# Estimates from a network trained on simulations for known or invented materials

[ML-r²SCAN + spin-orbit coupling] Li3Al(BO3)2 in P21/c: spin-splitting energy ΔE (CB) = 0.0 meV
[ML-r²SCAN + spin-orbit coupling] Ca3LaBi3 in P213: spin-splitting energy ΔE (CB) = 7.3 meV